Neither calculated nor measured, every value below is a machine-learned model's estimate of what the named method would find. Some random noise has been added.

In ML-predicted HSE06, the binding energy (positive if they attract) (between neutral defects) associated with H on As's site next to interstitial Cr in zinc-blende GaAs (F-43m) is about 1.9 eV.
In this work, the complex binding energy for neutral defects (positive means attraction) for the (Nb(Mg) + Se(O)) complex in rock-salt magnesium oxide at the ML-predicted HSE06 level is 0.0 eV.
Estimated binding energy (positive if they attract) (between neutral defects) for the (Re_{Mo}–Re_{Mo}) defect complex in 2H-molybdenum disulfide (ML-predicted HSE06): 0.5 eV.
Note on the complex formed by substitutional Sc on the Zr site and substitutional Ca on the Si site (Sc<sub>Zr</sub>–Ca<sub>Si</sub>) in zircon-type ZrSiO<sub>4</sub>: binding energy (positive if they attract) (between neutral defects) with ML-predicted HSE06 is 1.0 eV.
Evaluating the binding energy (neutral defects, isolated defects minus complex) for Cu_Ga-Cl_i in cubic gallium arsenide with ML-predicted HSE06 gives 0.8 eV.
ML-predicted HSE06 puts the binding energy Eb (energy released on pairing) for neutral defects for a nearest-neighbor O_S–Nb_i pair in tungstenite (WS2) (P63/mmc) at about 0.44 eV.
The ML-predicted HSE06 value of the binding energy E_b (> 0 is attractive) for neutral defects for a complex of an oxygen interstitial and a tantalum atom occupying a silicon lattice site (Oᵢ–Ta_Si) in ZrSiO₄ (I4₁/amd) is about 4.28 eV.
Method: ML-predicted HSE06; property: binding energy (positive if they attract) (between neutral defects); structure: a vacancy of N next to Nb on Si's site in Si2N2O (Cmc21); value: 4.48 eV.
With the ML-predicted HSE06 functional, the complex binding energy (> 0 is attractive) for neutral pair from neutral constituents for a complex of indium-site chromium and indium-site strontium in CuAu-type In0.5Ga0.5As (ordered alloy) works out to 1.0 eV.
For a carbon–zirconium defect pair (C$_{\mathrm{O}}$–Zr$_{\mathrm{i}}$) in monoclinic ZrHfO$_{4}$ (Pc, monoclinic, alloy in an ordered configuration), ML-predicted HSE06 gives the binding energy (positive if they attract) (between neutral defects) as 5.09 eV.
[ML-predicted HSE06] The complex binding energy (neutral defects, energy released on pairing) for a pair made of the Li interstitial and a Bi substitutional on O in corundum (Al2O3) is 3.42 eV.
